Formula; Space group; Case; Theory; Remark; Result
amorphous Fe76B8Nb16; -; -; ML-DFT-r2SCAN; a learned potential made the glass; ΔE_f 0.1 eV per atom
NaBr·2H2O; P21/c; -; ML-r2SCAN and r2SCAN+rVV10; -; static dielectric constant 4.7
ordered Cd0.875Zn0.125Te; F-43m; -; ML-r2SCAN+rVV10; -; average lattice thermal conductivity κ_L at 300 K without isotope scattering (Boltzmann transport equation, r2SCAN) 4 W/(m K)
TaNi3/InP(110) stack; -; -; ML-DFT-r2SCAN; -; interfacial energy γ 0.8 J m-2
Cd3FeIrO5; P-1; -; ML-r2SCAN+U; -; conduction-band effective mass 0.4 m_0
amorphous Si0.46Al0.38Ca0.16O0.79N0.57; -; -; ML-r2SCAN with HSE06's shift; "a learned potential made the glass; this method failed a lab check"; estimated Tauc band gap 5.1 eV
Li4Mg; R-3m; (01-15) surface; ML-DFT-PBEsol; -; surface energy σ 0.6 J m-2
Cs3Np2Se4Te9Y5; P21/m; -; ML-r2SCAN+rVV10; -; estimated E_g 0.8 eV